Surrogate-model predictions

estimated r2SCAN+rVV10 predicts that CoAl(110) on W2C(111) (ζ-Fe2N structure) (remark: this method has passed no lab check, and failed one on pairs that react) has a work of separation of 3.53 J/m2.

estimated r2SCAN+rVV10 gives orthorhombic Hf₃AlN(001) on a bcc V(110) substrate a work of separation of 4.01 J/m2.

estimated r2SCAN+rVV10 predicts that Fd-3m LaNi2(111) on Cmcm CrB(021) has a work of separation of 4.21 J/m2.

estimated r2SCAN+rVV10 predicts that Cu(111) on B-ended YB2(0001) (aluminium diboride structure) (remark: this method has passed no lab check, and failed one on pairs that react) has a work of separation of 4.51 J/m2.

estimated r2SCAN+rVV10 gives tetragonal CrO₂(100) on a rhombohedral Ti₈C₅(01-12) substrate a work of separation of 3.91 J/m2.

estimated r2SCAN+rVV10 predicts that rhombohedral Pt₃Te₄(0001) on a hexagonal GaN(10-10) substrate (remark: this method failed a lab check: work of separation) has a work of separation of 0.58 J/m2.

estimated r2SCAN+rVV10 gives hexagonal YCu₅(10-10) on a tetragonal Mo₃B₂(100) substrate a work of separation of 3.44 J/m2.

estimated r2SCAN+rVV10 predicts that orthorhombic YAlO₃(001) on a hexagonal AlN(11-20) substrate has a work of separation of 2.43 J/m2.

estimated r2SCAN+rVV10 gives fcc Cu(110) on a tetragonal CuAlSe₂(110) substrate (remark: this method failed a lab check: work of separation) a work of separation of 1.31 J/m2.

estimated r2SCAN+rVV10 gives fcc Pb(110) on a cubic LaMg(110) substrate a work of separation of 1.66 J/m2.

estimated r2SCAN+rVV10 predicts that tetragonal TiAl₃(001) on a trigonal AgScSe₂(10-12) substrate (remark: this method failed a lab check: work of separation) has a work of separation of 1.81 J/m2.

estimated r2SCAN+rVV10 predicts that Pm-3m ScAl3(110) on I4/mmm Sr2TiO4(001) (remark: this method failed a lab check: work of separation) has a work of separation of 1.76 J/m2.

estimated r2SCAN+rVV10 predicts that hcp Tl(0001) on an orthorhombic Ti₃B₄(001) substrate has a work of separation of 1.86 J/m2.

estimated r2SCAN+rVV10 predicts that monoclinic TaSb₂(10-1) on a C15 YRh₂(100) substrate has a work of separation of 2.53 J/m2.

estimated r2SCAN+rVV10 predicts that chalcopyrite MgGeAs₂(001) on an orthorhombic GeS(100) substrate has a work of separation of 0.47 J/m2.

estimated r2SCAN+rVV10 predicts that Pm-3m Ba3SnO(110) on F-43m AlAs(110) (remark: this method failed a lab check: work of separation) has a work of separation of 0.9 J/m2.

estimated r2SCAN+rVV10 gives P63/mcm Zr5Al3C(10-10) on Pnma CaSnO3(100) (remark: this method failed a lab check: work of separation) a work of separation of 3.75 J/m2.

estimated r2SCAN+rVV10 predicts that rock-salt ThP(100) on a tetragonal ZnSiAs₂(110) substrate (remark: this method failed a lab check: work of separation) has a work of separation of 1.25 J/m2.

estimated r2SCAN+rVV10 gives cubic Nb₃Al₂C(100) on a TiSi₂(010) [Cmcm] substrate a work of separation of 3.95 J/m2.

estimated r2SCAN+rVV10 gives cubic Co₂MnGa(100) on a monoclinic Pb₂O₃(10-1) substrate (remark: this method failed a lab check: work of separation) a work of separation of 3.12 J/m2.

estimated r2SCAN+rVV10 predicts that tetragonal TaP(001) on an orthorhombic AlGaN₂(100) [wurtzite (11-20)] substrate (remark: this method failed a lab check: work of separation) has a work of separation of 3.43 J/m2.

estimated r2SCAN+rVV10 predicts that cubic RbBr(100) on a tetragonal SrMoO₄(101) substrate has a work of separation of 0.44 J/m2.

estimated r2SCAN+rVV10 gives tetragonal Fe₂B(101) on a cubic ZnSe(110) substrate (remark: this method failed a lab check: work of separation) a work of separation of 1.19 J/m2.

estimated r2SCAN+rVV10 gives R-3c Ni3C(01-12) on P42/mnm MgTa2O6(101) (remark: this method failed a lab check: work of separation) a work of separation of 1.4 J/m2.